Machine-learning estimates for known or invented materials (not first-principles results)

When non-crystalline 73.4SiO2·17.7Y2O3·8.9P2O5 is calculated with ML-r2SCAN with HSE06's shift (remark: a learned potential made the glass; this method failed a lab check), the predicted Tauc gap is 6.8 eV.
We ran ML-r2SCAN with HSE06 band edges on F_Se in SrCuScSe2S in Cmcm, #63 (remark: further charges may be stable) and found that its transition level above valence band (+1/0) is 1.6 eV.
When HgHf2S4 in P-3m1, #164 is calculated with ML-r2SCAN+rVV10, the predicted band gap is 0.2 eV.
When O_i in Sr2SiO4 in Fddd, #70 is calculated with ML-r2SCAN with HSE06 band edges (remark: further charges may be stable), the transition level above valence band (0/-1) is 2.9 eV.